Task: estimate the ML-DFT-r2SCAN result for In2SiO (space group I-42d).
Answer: vibrational free energy at 50 K 38 meV per atom

Task: estimate the ML-r2SCAN+rVV10 result for MoGe3P5 (space group P23).
Answer: vibrational free energy at 50 K 48 meV per atom

Q: What does ML-DFT-r2SCAN give for rhombohedral SrGa2As2O7 (space group R32)?
A: The vibrational free energy at 50 K is 64 meV per atom.

Q: What does ML-r2SCAN+U give for monoclinic PbFe2(AsO4)2(OH)2 (space group C2/m)?
A: The vibrational free energy at 50 K is 98 meV per atom.

Task: estimate the ML-r2SCAN+rVV10 result for triclinic Mo4H14MnV8O6 (space group P-1).
Answer: vibrational free energy at 50 K 132 meV per atom

Task: estimate the ML-r2SCAN+rVV10 result for monoclinic Cs3B2Sb2As (space group Cm).
Answer: vibrational free energy at 50 K 35 meV per atom

Task: estimate the ML-DFT-r2SCAN result for TlNF6 (space group R-3).
Answer: vibrational free energy at 50 K 62 meV per atom

Task: estimate the ML-r2SCAN+U result for manganotantalite (manganese tantalate).
Answer: vibrational free energy at 50 K 68 meV per atom

Task: estimate the ML-r2SCAN+U result for InVI2F (space group P4/mmm).
Answer: vibrational free energy at 50 K 21 meV per atom

Task: estimate the ML-DFT-r2SCAN result for monoclinic Sc2MoO6 (space group C2/c).
Answer: vibrational free energy at 50 K 72 meV per atom

Q: What does ML-DFT-r2SCAN give for tetragonal AuGe5Se4 (space group I4/mmm)?
A: The vibrational free energy at 50 K is 20 meV per atom.

Task: estimate the ML-DFT-r2SCAN result for Hg2Os2O7 pyrochlore.
Answer: vibrational free energy at 50 K 59 meV per atom

Q: What does ML-DFT-r2SCAN give for orthorhombic LaNiGe2 (space group Cmcm)?
A: The vibrational free energy at 50 K is 28 meV per atom.

Q: What does ML-DFT-r2SCAN give for triclinic Mg4ZrTl12Te3O21 (space group P-1)?
A: The vibrational free energy at 50 K is 48 meV per atom.

Task: estimate the ML-DFT-r2SCAN result for monoclinic Al4N2S3 (space group C2/m).
Answer: vibrational free energy at 50 K 70 meV per atom

Q: What does ML-r2SCAN+rVV10 give for trigonal HgGeS (space group P3m1)?
A: The vibrational free energy at 50 K is 22 meV per atom.

Q: What does ML-r2SCAN+rVV10 give for monoclinic AlAsP2 (space group P21)?
A: The vibrational free energy at 50 K is 49 meV per atom.

Q: What does ML-DFT-r2SCAN give for tetragonal Ti6Al6Ge2O3 (space group I-42d)?
A: The vibrational free energy at 50 K is 53 meV per atom.

Task: estimate the ML-DFT-r2SCAN result for orthorhombic Zr8VSi10Mo3 (space group Imm2).
Answer: vibrational free energy at 50 K 46 meV per atom

Q: What does ML-DFT-r2SCAN give for Li2BaTe2 (space group Pnma)?
A: The vibrational free energy at 50 K is 28 meV per atom.

Task: estimate the ML-r2SCAN+U result for rhombohedral LaMg2MnO6 (space group R3).
Answer: vibrational free energy at 50 K 64 meV per atom

Q: What does ML-DFT-r2SCAN give for rhombohedral Li4OsH6 (space group R-3c)?
A: The vibrational free energy at 50 K is 134 meV per atom.

Q: What does ML-DFT-r2SCAN give for Mg2Si2GeS4O4 (space group P-1)?
A: The vibrational free energy at 50 K is 68 meV per atom.

Task: estimate the ML-DFT-r2SCAN result for orthorhombic Li3GaSiO5 (space group Pna21).
Answer: vibrational free energy at 50 K 85 meV per atom